Estimated by a model fitted to DFT

fluorite CeO2, vacancy of O next to interstitial N
functional: ML-HSE06
remark: shallow levels aren't counted
ε(+4/+3) − E_V: 1.28 eV